Approximate values: calculated results with some random noise added.

For the (Ge_Zr–Y_Zr) defect complex in monoclinic ZrO2 (P21/c), the metastable transition level below conduction band (-1/-2) expected from approximate HSE is about 0.96 eV.
Approximate r2SCAN+rVV10 with HSE06 band edges puts the electron barrier from the lower sheet into the upper for monolayer Mg(OH)2 stacked on monolayer MoSe2 at about 2.62 eV.
Checked the approximate r²SCAN partition energy (inside Si0.5Ge0.5 less inside Si) for Mg substituting for Ge or Si at the Si0.5Ge0.5/Si(111) heterointerface (1.95×10¹⁴ per cm²) (remark: the alloy is an ordered stand-in) and got about -0.68 eV.
Entry for cubic ZnTe(110) grown on rutile-type CoF2(110): approximate r2SCAN+rVV10 with HSE06 band edges valence offset (film less substrate) = about 2.41 eV.
For the valence offset (film less substrate) for orthorhombic Sb2Se3(100) grown on mullite-type Bi2Al4O9(010), the approximate r2SCAN+rVV10 with HSE06 band edges value is about 1.32 eV.
